Surrogate-model predictions

* Pd(001) on top of YSi(111) (CrB type): estimated r²SCAN+rVV10 (remark: this method has passed no lab check, and failed one on pairs that react) interfacial cleavage energy 3.93 J/m2
* P63/mmc Ru(0001) on Fm-3m LiCl(100): estimated r²SCAN+rVV10 (remark: this method failed a lab check: work of separation) work of separation (WoS) 0.52 J/m2
* P2_1/c MoO2(100)/Fm-3m Rh(111) stack: estimated r²SCAN+rVV10 work of separation (WoS) 2.36 J/m2
* Bi(0001) on top of CaWO4(112) (scheelite type): estimated r²SCAN+rVV10 (remark: this method failed a lab check: a work of adhesion's change between two substrates) interfacial cleavage energy 0.36 J/m2